O9Sm2Ti9V [P21/m, monoclinic] was studied in ML-r2SCAN meta-GGA, where its plasma energy equals 1.88 eV.
Within ML-r2SCAN meta-GGA, ordered Mg0.5Zn0.5B3Ru4 [P-1, triclinic] is found to have a plasma energy of 3.61 eV.